The numbers that follow are not calculations or measurements: all are machine-learned estimates of what the specified method would give. Some random noise has been added.

Entry for Be substituting for Ge adjacent to Ba occupying one Ge site in SiGe: ML-predicted HSE06 neutral-pair binding energy (positive when the pair is more stable than its separate neutral parts) = 1.52 eV.
For reference, the ML-predicted HSE06 defect-defect binding energy for a complex of an extra Ru atom between lattice sites and one Ru atom in an interstitial position at nearest-neighbour separation in germanium (remark: all defects neutral) is 1.18 eV.
The ML-predicted HSE06 value of the interstitial detachment energy (cost of moving the added interstitial far from the cluster, all species neutral) for the defect in Si made by adding the Hf_i defect to the dopant-decorated vacancy Sb2V is about 2.9 eV.
The ML-predicted HSE06 data give the interstitial binding energy (relative to the existing neutral cluster and a distant neutral interstitial, positive if bound) for one B atom in an interstitial position held at the BV complex in Ge as about 5.4 eV.
Evaluating the neutral binding energy (referenced to the two isolated neutral defects, positive if pairing is favoured) for Ge with Cd substituting for Ge sitting right next to a single Na interstitial with ML-predicted HSE06 gives about 1.37 eV.
For the interstitial-to-cluster binding energy for interstitial Ag bound to a vacancy with one Mg on neighbouring lattice sites in Si (Fd-3m) (remark: all defects neutral), the ML-predicted HSE06 value is about 3.0 eV.
